Estimated by a model fitted to DFT

estimated r2SCAN+rVV10 gives a tetragonal Nb3B2(100)/B2 LiTl(100) junction a work of separation of 2.1 J/m².
estimated r2SCAN+rVV10 predicts that a cubic lead sulfide (100)/cubic titanium cobalt antimonide (100) junction has a work of separation of 1.81 J/m².
estimated r2SCAN+rVV10 gives an orthorhombic ZrPtGe(101)/orthorhombic Ag3Sn(100) junction a work of separation of 2.11 J/m².
estimated r2SCAN+rVV10 gives a B2 NdHg(100)/cubic rubidium fluoride (100) junction (remark: this method failed a lab check: work of separation) a work of separation of 0.83 J/m².
estimated r2SCAN+rVV10 predicts that a cubic tantalum nitride (100)/rhombohedral boron subphosphide (01-12) junction (remark: this method failed a lab check: work of separation) has a work of separation of 2.93 J/m².
estimated r2SCAN+rVV10 gives a hexagonal molybdenum mononitride (11-20)/orthorhombic iron diselenide (001) junction (remark: this method failed a lab check: work of separation) a work of separation of 2.88 J/m².
estimated r2SCAN+rVV10 predicts that P63/mmc Cr2AlC(0001) on Pm-3m UO3(100) (remark: this method failed a lab check: work of separation) has a work of separation of 2.04 J/m².
estimated r2SCAN+rVV10 gives a t-ZrO2(001)/trigonal calcium metaantimonate (10-12) junction a work of separation of 1.59 J/m².
estimated r2SCAN+rVV10 gives a cubic beryllium selenide (110)/orthorhombic calcium titanate (010) junction a work of separation of 1.09 J/m².
estimated r2SCAN+rVV10 predicts that a t-ZrO2(001)/rhombohedral thallium bismuth sulfide (01-12) junction has a work of separation of 0.62 J/m².
estimated r2SCAN+rVV10 gives the strontium fluoride (111)–lead(001) interface (remark: this method failed a lab check: a work of adhesion's change between two substrates) a work of separation of 0.26 J/m².
estimated r2SCAN+rVV10 gives Cu(001) on Li2SiO3(100) (lithium metasilicate structure) (remark: this method failed a lab check: a work of adhesion's change between two substrates) a work of separation of 0.52 J/m².
estimated r2SCAN+rVV10 predicts that a cubic YZn(111)/orthorhombic tin sesquisulfide (001) junction (remark: this method failed a lab check: work of separation) has a work of separation of 3.63 J/m².
estimated r2SCAN+rVV10 predicts that a face-centered cubic rhodium(111)/tetragonal barium tungstate (101) junction (remark: this method failed a lab check: work of separation) has a work of separation of 0.74 J/m².
estimated r2SCAN+rVV10 predicts that a cubic iron(110)/cubic ruthenium ditelluride (100) junction (remark: this method failed a lab check: work of separation) has a work of separation of 2.02 J/m².
estimated r2SCAN+rVV10 gives Cmcm Hf3AlN(001) on Fd-3m MgAl2O4(110) (remark: this method failed a lab check: work of separation) a work of separation of 1.75 J/m².